Estimated by a model fitted to DFT

crystal & symmetry & case & functional & remark & result \\
\hline
Hf0.5Zr0.5O2 in hafnia's polar orthorhombic form, with Hf and Zr in alternate (001) planes & - & Zn_Zr substitution beside iron substituting for zirconium & estimated HSE06 & shallow levels aren't counted & E(-2/-3) − E_VBM 1.68 eV \\
monoclinic HfO2 & P21/c & substitutional Se on the O site and Lu occupying one Hf site on neighbouring sites & estimated HSE06 & shallow levels aren't counted & +1/-1 ionization level above the VBM 2.15 eV \\
α-quartz SiO2 & - & Mg on Si's site next to Na on Si's site & estimated HSE06 & shallow levels aren't counted & thermodynamic +1/0 level above the valence band 1.53 eV \\
wurtzite GaN & - & Mo at a Ga site beside In at a Ga site & estimated HSE06 & shallow levels aren't counted & transition level above valence band (+3/+2) 0.79 eV \\
theta-Al2O3 & - & Si on Al's site next to interstitial Cl & ML-estimated HSE06 & shallow levels aren't counted & position of the 0/-2 level above the VBM 6.44 eV \\
rutile GeO2 & - & W on Ge's site next to interstitial Ge & ML-predicted HSE06 & shallow levels aren't counted & transition level above valence band (+2/+1) 3.31 eV \\
hafnon (HfSiO4) & - & N_O-Zn_Si pair & ML-predicted HSE06 & shallow levels aren't counted & transition level above valence band (+3/+2) 1.3 eV \\
2H-MoS2 & P63/mmc & Ag_Mo substitution paired with niobium replacing a molybdenum atom & ML-estimated HSE06 & shallow levels aren't counted & position of the -1/-2 level above the VBM 0.83 eV \\